Properties predicted by machine learning (not calculations).

formula	space group	functional	maximum integrated spin magnetization within an atomic sphere [μB]
FeSi3PtO9	No. 62	ML-r2SCAN+U	3.50
LaNiAl3	No. 62	ML-r2SCAN meta-GGA	0.30